# ML estimates (not calculations)

Ag2CaF8 (space group #44)
functional: ML-r2SCAN meta-GGA
bulk-to-shear modulus ratio: 2.50